Q: What does ML-HSE06 hybrid DFT give for ordered Cd₀.₂₅Mg₀.₇₅S [R3m]?
A: The estimated E_gap is 3.38 eV.

Q: What does ML-r2SCAN meta-GGA give for SiO₂/HfO₂ (amorphous, dipole layer: Ho oxide, cation dose: 10.9×10¹⁴/cm²) (remark: a learned potential made the glass; this method failed a lab check; the HfO2 is largely crystalline)?
A: The ΔVT is -0.340 V.

Q: What does ML-r2SCAN meta-GGA give for Zr₂GeN₄ [Fd-3m]?
A: The estimated E_gap is 0.00 eV.

Task: estimate the ML-r2SCAN with HSE06 band edges result for an indium-on-zinc antisite (In_{Zn}) in ZnIn₂Se₄ [I-4] (at the chemical potential limit most favorable to the defect) (remark: further charges may be stable).
Answer: formation energy ΔEf with the Fermi level at the center of the bandgap -0.41 eV